{"formula": "Ca2Y4Te7S", "sg": "P-1, no. 2", "case": "tellurium vacancy, optimal growth conditions for forming the defect", "xc": "ML-r²SCAN+rVV10 with HSE06 band edges", "remark": "further charges may be stable", "formation energy (EF = Eg/2) [eV]": 1.2}
{"formula": "Si2OSeF4", "sg": "Cmcm", "xc": "ML-r²SCAN+rVV10", "E_f [eV/atom]": -2.8}
{"formula": "NbV2As3", "sg": "P-6m2, no. 187", "xc": "ML-r2SCAN", "elastic shear modulus [GPa]": 89}
{"formula": "Mn7CrGeTe7Se8", "sg": "Cmmm, no. 65", "xc": "ML-r2SCAN", "E_f [eV/atom]": -0.6}
{"formula": "4H-SiC covered by a-Hf0.7Al0.3O1.13N0.48", "xc": "ML-r²SCAN with hybrid band edges", "remark": "a learned potential made the glass; this method failed a lab check", "ΔEc (barrier for electrons) [eV]": 0.4}
{"formula": "Y6SbN2P3", "sg": "C2/m, no. 12", "xc": "ML-r2SCAN", "bare plasma frequency ωpl [eV]": 1.7}
{"formula": "TlGe3SbS5(11-20) surface", "sg": "R3m, no. 160", "xc": "ML-r²SCAN+rVV10", "surface formation energy [J/m2]": 0.4}
{"formula": "Ba2Ca3Ti2N6", "sg": "P1, no. 1", "xc": "ML-r2SCAN", "elastic shear modulus [GPa]": 38}
{"formula": "double-layer CaI2O4", "xc": "ML-r²SCAN+rVV10", "remark": "this method failed a lab check", "separation energy per unit area [J/m2]": 0.45}
{"formula": "Sr7Hf(BO3)6", "sg": "R-3, no. 148", "case": "beryllium atom occupying a boron lattice site", "xc": "ML-HSE06", "remark": "further charges may be stable", "acceptor ionization energy (-/0) [eV]": 1.3}
{"formula": "Zn2GaCr3Se8", "sg": "R-3m, no. 166", "xc": "ML-r2SCAN", "predicted bandgap [eV]": 0.8}
{"formula": "Fe2MoO6", "sg": "P-1, no. 2", "xc": "ML-r²SCAN and HSE06", "εs": 12}
{"formula": "Cl12H17NS2", "sg": "P21, no. 4", "xc": "ML-r²SCAN+rVV10", "mh* [mₑ]": 11}
{"formula": "La3PdGa3(20-1) surface", "sg": "C2/m, no. 12", "xc": "ML-r2SCAN", "adsorption energy E_ads of H at the r2SCAN level [eV]": -0.6}
{"formula": "Lu15GaO16Se8", "sg": "Cm, no. 8", "case": "Lu/Ga site exchange, charge: 0", "xc": "ML-r2SCAN", "formation energy of a close antisite pair [eV]": 2.6}
{"formula": "interface of PbTiO3 with PbHf0.75Ti0.25O3 grown on BiInO3(001)", "xc": "an ML model of a dielectric-dependent hybrid + SOC", "remark": "this method failed a lab check", "CBO (PbHf0.75Ti0.25O3 relative to PbTiO3) [eV]": 0.8}